Q: What does ML-HSE06 give for Cs2LaCeS4 [P-3m1]?
A: The estimated energy gap is 2.8 eV.

Task: estimate the ML-r2SCAN+rVV10 result for a-ZnO-Ga2O3-BaO (molar ratio 67.5:18.3:14.2) (remark: a learned potential made the glass).
Answer: ρ 5.4 g cm⁻³